ML-r2SCAN shifted to the HSE06 gap gives Li2HTeSeO5F3 [P21/c, no. 14] an absorption threshold for vertical transitions at α = 10 μm⁻¹ of 5.9 eV. ML-r2SCAN+rVV10 with HSE06 band edges predicts that H at an interstitial site in GeS2 [I41/acd, no. 142] (at the defect's most favorable μ limit) (remark: further charges may be stable) has a charge-state -1 formation energy (EF at the VB maximum) of 3.9 eV.